Ta(110) on Ta2O5(111) (B-type pentoxide structure) by ML-r2SCAN+rVV10 with HSE06 band edges -> n-type SBH 0.65 eV